Task: estimate the ML-r2SCAN result for Ba2GaNbO6 [R-3m].
Answer: ΔHf -2.91 eV per atom

Task: estimate the ML-r²SCAN+rVV10 result for Fe2(OH)2F6·5H2O [C2/c].
Answer: ΔHf -1.55 eV per atom

Task: estimate the ML-r²SCAN+rVV10 result for Cs2TeS3 [P21/c].
Answer: ΔHf -0.92 eV per atom

Task: estimate the ML-r2SCAN result for Al45Cr7 [C2/m].
Answer: ΔHf -0.09 eV per atom

Q: What does ML-r2SCAN give for Rh3Ta2 [Fdd2]?
A: The ΔHf is -0.54 eV per atom.

Task: estimate the ML-r2SCAN result for TaHfPtCu [I-4m2].
Answer: ΔHf -0.45 eV per atom

Q: What does ML-r2SCAN give for Ge4PdY2Zn3 [P-4m2]?
A: The ΔHf is -0.50 eV per atom.

Q: What does ML-r2SCAN give for Pt3RhSb2Zn2 [P1]?
A: The ΔHf is -0.44 eV per atom.